Estimates, from a fitted model

compound | ML-estimated bulk modulus [GPa]
Ga3Au: 81
Ca2Cd0.05Mg0.95Si2O7: 102
SrZnSn: 42.4
Tm2TiSe3: 72
Cd0.91Be0.09Te: 43.3
Ta2Mn4Se9: 41.9
Li0.7Na0.3: 9.8
Mn3V2C9O9: 61
SrCoIn4: 60
Mg0.99Zn0.01CO3: 112
Ga2(MnSi)3 (space group P-1): 117
Y3Si4: 90
LuAl8Mn4: 107
Zn0.83Fe0.17Se: 59
Tb2Se3: 75
Cu2WRh0.12S3.88: 25.4
Rb4PbCl6: 14.1
Sr12CeRu4: 21.5
RhNO3 (space group R-3c): 80
NaCr(SeO3)2: 43.2
Sb3PtI: 44.7
TeNiH2Se5: 26.3
Ga0.3Gd0.7Mn4: 92
Ti3Si0.56Ge0.44C2: 172
DyGaRu: 114
Ge7Br5: 18.7
Te7O5: 29.8
Pt0.87Ta0.13C0.97: 199
TbCo2P2: 132
Rh0.01Al0.99F3: 36.7
Cr1.76Ti1.24Sn: 122
YRu4Sb12: 100